Estimated by a model fitted to DFT

When Cmcm HfSi2(001) on Pm-3m Cu3Au(100) is calculated with estimated r2SCAN+rVV10, the separation work is 3.37 J/m^2.
We ran estimated r2SCAN+rVV10 on I4_1/amd Mg2NF (100) on top of P4mm PbTiO3 (100) and found that its separation work is 1.69 J/m^2.
We ran estimated r2SCAN+rVV10 on P6_3/mmc Ti2InN (0001) on top of P-3m1 BaMg2Sb2 (0001) (remark: this method failed a lab check: work of separation) and found that its separation work is 2.17 J/m^2.
We ran estimated r2SCAN+rVV10 on P-4m2 AlInP2 (001) [zincblende (100)] on top of Fd-3m C (100) and found that its separation work is 3.14 J/m^2.
When I4_1/a CaMoO4 (001) on top of Fm-3m Xe (111) is calculated with estimated r2SCAN+rVV10, the separation work is 0.21 J/m^2.
When P4_2/mnm IrO2 (110) on top of P4_2/mnm MgSb2O6 (001) is calculated with estimated r2SCAN+rVV10 (remark: this method failed a lab check: work of separation), the separation work is 1.97 J/m^2.
When I4_1/amd WB (001) on top of P-3m1 CaMg2As2 (0001) is calculated with estimated r2SCAN+rVV10 (remark: this method failed a lab check: work of separation), the separation work is 1.26 J/m^2.
When Pm-3m TbHg (100) on top of P6_3/mmc Ho (10-10) is calculated with estimated r2SCAN+rVV10, the separation work is 2.53 J/m^2.
When Pm-3m TiRu (110) on top of Fm-3m ScB12 (110) is calculated with estimated r2SCAN+rVV10, the separation work is 5.14 J/m^2.
We ran estimated r2SCAN+rVV10 on F-43m ScPtSb (100) on top of Fm-3m MgSe (100) and found that its separation work is 0.94 J/m^2.
We ran estimated r2SCAN+rVV10 on Cmce P (010) on top of Pnma LaRhO3 (001) and found that its separation work is 1.27 J/m^2.
We ran estimated r2SCAN+rVV10 on Pm-3m SrTl (110) on top of Cmcm YSi (001) and found that its separation work is 1.27 J/m^2.
When Pm-3n V3Ge(100) on P-3m1 La2O3(0001) is calculated with estimated r2SCAN+rVV10 (remark: this method failed a lab check: work of separation), the separation work is 1.75 J/m^2.
We ran estimated r2SCAN+rVV10 on Pm-3m ZrRh3(110) on Pnma SrSnO3(001) (remark: this method failed a lab check: work of separation) and found that its separation work is 2.62 J/m^2.
When P4_2/mnm MoO2 (100) on top of I4/mmm SnF4 (001) is calculated with estimated r2SCAN+rVV10 (remark: this method failed a lab check: work of separation), the separation work is 0.23 J/m^2.
We ran estimated r2SCAN+rVV10 on Pca21 HfO2(100) on I41/a ZrGeO4(001) and found that its separation work is 2.5 J/m^2.
We ran estimated r2SCAN+rVV10 on R-3 TiNb3O6 (10-11) on top of I-42d MgGeP2 (110) and found that its separation work is 1.22 J/m^2.
When the W (110)/N-terminated Ta2N (11−21) interface is calculated with estimated r2SCAN+rVV10 (remark: this method has passed no lab check, and failed one on pairs that react), the ideal work of separation (W_sep) is 3.93 J/m^2.
When Pm-3m NbIr3 (111) on top of I4/mmm In (001) is calculated with estimated r2SCAN+rVV10, the separation work is 2.88 J/m^2.
We ran estimated r2SCAN+rVV10 on P6/mmm LaCu2 (10-11) on top of Pnnm PtGe2 (010) and found that its separation work is 2.24 J/m^2.
When P-3m1 PtSe2(0001) on Pnma SrCaGe(101) is calculated with estimated r2SCAN+rVV10 (remark: this method failed a lab check: work of separation), the separation work is 1.07 J/m^2.
We ran estimated r2SCAN+rVV10 on I-42d CuGaS2 (101) on top of Fm-3m NaBr (110) and found that its separation work is 0.47 J/m^2.
When Cmmm BiTi8O7 (010) on top of C2/m HgCdO2 (11-1) is calculated with estimated r2SCAN+rVV10 (remark: this method failed a lab check: work of separation), the separation work is 2.07 J/m^2.
When the La (111)/W-terminated W2B (001) interface is calculated with estimated r2SCAN+rVV10 (remark: this method has passed no lab check, and failed one on pairs that react), the ideal work of separation (W_sep) is 3.19 J/m^2.